Neural-network predictions

With ML-r2SCAN+U, we obtain for KMnCrF6 (space group P-31c) a hole effective mass mh* of 37 m_0.
With ML-r2SCAN+rVV10, we obtain for C10H14P2O5 (space group P1) a hole effective mass mh* of 7.2 m_0.
With ML-r2SCAN, averaged at 300 K, over all directions, we obtain for CaSb2O6 (space group P-31m) an average hole effective mass of 5.2 m_0.
Calculations on weberite-type Sm3TaO7 (space group C2221) with ML-r2SCAN+rVV10 yield a hole effective mass mh* of 2.09 m_0.
Calculations on BeAl2Te4 (space group I-4) (carriers: both) with ML-HSE06 with spin-orbit coupling where it matters, averaged at 300 K yield an avg. mh* at the HSE06 level of 0.53 m_0.
With ML-r²SCAN, we obtain for KNa2PuO5 (space group Immm) a hole effective mass mh* of 4.1 m_0.
With ML-r²SCAN, we obtain for Mg4TeSe2S (space group Pmn21) a hole effective mass mh* of 1.42 m_0.
With ML-r2SCAN+rVV10, we obtain for RbZr2In2AgS8 (space group R-3) a hole effective mass mh* of 1.38 m_0.